Predictions of a model fitted to DFT for materials that may not exist (not calculations).

crystal	symmetry	functional	least unscreened plasma energy over polarisations [eV]
tetragonal V5Sb4Te	I4/mmm	ML-r2SCAN+rVV10	1.3
Y18Zn2Sn4Te15	Immm	ML-r2SCAN+rVV10	2.5